Estimated by a model fitted to DFT

Crystal; Theory; Remark; Interfacial work of separation [J/m²]
orthorhombic Cr3C2(001) on cubic BaMoO3(110); ML-estimated r²SCAN+rVV10; -; 2.5
Ca(001) on a VC(110) (rock salt structure) substrate; ML-estimated r²SCAN+rVV10; this method has passed no lab check, and failed one on pairs that react; 2.9